# ML estimates for real and hypothetical materials (not simulated directly)

ML-r2SCAN+rVV10 run on Tl4AlBr3Cl4 [P63] finished: hole mass = 1.99 m_e